Estimated by a model fitted to DFT

Q: What does ML-predicted HSE give for a vacancy of In next to interstitial Co in bixbyite In2O3 (Ia-3) (remark: shallow levels aren't counted)?
A: The (+/0) CTL above the VBM is 1.56 eV.

Q: What does ML-HSE give for Al on B's site next to interstitial F in BN (F-43m) (remark: shallow levels aren't counted)?
A: The (+/0) CTL above the VBM is 1.12 eV.

Task: estimate the ML-predicted HSE result for a Zn dopant on a C site neighboring a S dopant on a C site in 4H-silicon carbide (remark: shallow levels aren't counted).
Answer: (+/0) CTL above the VBM 1.03 eV

Task: estimate the estimated HSE result for an O substitutional neighboring a Ga substitutional in cubic diamond (carbon) (remark: shallow levels aren't counted).
Answer: (0/-) CTL above the VBM 3.05 eV